Compound & Symmetry & Method & Remark & Result \\
\hline
CoInSi2N4 & Pc & ML-r2SCAN+rVV10 & - & estimated band gap E_g 0.67 eV \\
LiTiSCl3 & P-31m & ML-r2SCAN+rVV10 & without LO-TO splitting & highest Γ-point phonon frequency 413 1/cm \\
InCaO(101) surface & P2₁/m & ML-r²SCAN & - & γ_surf 0.60 J m-2 \\
Ga₂CaN₂ & P2/m & ML-r2SCAN, quasi-harmonic to first order & - & mean linear thermal expansion coefficient at 300 K from r2SCAN 8.8 ppm/K \\